Values estimated by a neural network for possibly hypothetical materials.

cubic LiBr(100)/orthorhombic Si2N2O(110) stack by ML-r2SCAN+rVV10 (remark: this method failed a lab check) -> ideal work of separation (W_sep) 1.0 J/m^2
P4/mmm TiAl(110) on P63/mmc WSe2(0001) by ML-r2SCAN+rVV10 (remark: this method failed a lab check) -> ideal work of separation (W_sep) 0.8 J/m^2
I4/mcm Nb5Si3(100) on P4/nmm ThOS(001) by ML-r2SCAN+rVV10 (remark: this method failed a lab check) -> ideal work of separation (W_sep) 1.8 J/m^2
cubic NaF(100)/orthorhombic Sb2Se3(100) stack by ML-r2SCAN+rVV10 (remark: this method failed a lab check) -> ideal work of separation (W_sep) 0.2 J/m^2
P4/mmm Sr2Nb5O9(001) on P6/mmm NbB2(10-11) by ML-r2SCAN+rVV10 (remark: this method failed a lab check) -> ideal work of separation (W_sep) 1.5 J/m^2
Cmce P(010) on Pm-3m MgAu(110), fit 4 by ML-r2SCAN+rVV10 (remark: this method failed a lab check) -> ideal work of separation (W_sep) 0.7 J/m^2
P63/mmc InSe(0001) on Pn-3m SiC2N4(111) by ML-r2SCAN+rVV10 (remark: this method failed a lab check) -> ideal work of separation (W_sep) 0.4 J/m^2
trigonal Ti3O(0001)/hexagonal CuI(0001)A stack by ML-r2SCAN+rVV10 (remark: this method failed a lab check) -> ideal work of separation (W_sep) 2.1 J/m^2
P-4m2 AlInAs2(001) [zincblende (100)] on I4/mmm Ca4As2O(001) by ML-r2SCAN+rVV10 (remark: this method failed a lab check) -> ideal work of separation (W_sep) 1.0 J/m^2
L12 ScRh3(100)/fcc Ni(100) stack by ML-r2SCAN+rVV10 (remark: this method failed a lab check) -> ideal work of separation (W_sep) 4.8 J/m^2
cubic VN(100)/rhombohedral RbSmO2(0001) stack by ML-r2SCAN+rVV10 (remark: this method failed a lab check) -> ideal work of separation (W_sep) 0.3 J/m^2
Cu3Au-type NbIr3(100)/tetragonal CoPt(001) stack by ML-r2SCAN+rVV10 (remark: this method failed a lab check) -> ideal work of separation (W_sep) 5.9 J/m^2
F-43m AlAs(110) on Fd-3m LiGa(111) by ML-r2SCAN+rVV10 (remark: this method failed a lab check) -> ideal work of separation (W_sep) 0.9 J/m^2
cubic InSb(110)/tetragonal AlInP2(112) [zincblende (110)] stack, lattice match 2 by ML-r2SCAN+rVV10 (remark: this method failed a lab check) -> ideal work of separation (W_sep) 0.7 J/m^2
F-43m InAs(110) on I-4 ZnIn2Se4(100) by ML-r2SCAN+rVV10 (remark: this method failed a lab check) -> ideal work of separation (W_sep) 0.7 J/m^2
B2 LiTl(110)/rhombohedral MoS2(0001) stack by ML-r2SCAN+rVV10 (remark: this method failed a lab check) -> ideal work of separation (W_sep) 0.6 J/m^2
fcc Cu(110)/α-GaF3(10-14) stack by ML-r2SCAN+rVV10 (remark: this method failed a lab check) -> ideal work of separation (W_sep) 1.0 J/m^2
P63/mmc MoS2(0001) on Fm-3m NaF(100) by ML-r2SCAN+rVV10 (remark: this method failed a lab check) -> ideal work of separation (W_sep) 0.3 J/m^2
hexagonal MoC(10-10)/orthorhombic PtSi(011) stack, lattice match 2 by ML-r2SCAN+rVV10 (remark: this method failed a lab check) -> ideal work of separation (W_sep) 2.7 J/m^2
tetragonal NbAs(103)/tetragonal CoPt(001) stack by ML-r2SCAN+rVV10 (remark: this method failed a lab check) -> ideal work of separation (W_sep) 3.2 J/m^2
bct In(101)/hexagonal LaZn5(0001) stack by ML-r2SCAN+rVV10 (remark: this method failed a lab check) -> ideal work of separation (W_sep) 1.8 J/m^2
monoclinic La2Si2O7(011)/monoclinic InTaO4(010) stack by ML-r2SCAN+rVV10 (remark: this method failed a lab check) -> ideal work of separation (W_sep) 1.2 J/m^2
rutile-type RuO2(100)/tetragonal Cu2CdSnS4(001) stack by ML-r2SCAN+rVV10 (remark: this method failed a lab check) -> ideal work of separation (W_sep) 0.5 J/m^2
cubic ZrMo2(110)/cubic TaN(100) stack by ML-r2SCAN+rVV10 (remark: this method failed a lab check) -> ideal work of separation (W_sep) 3.8 J/m^2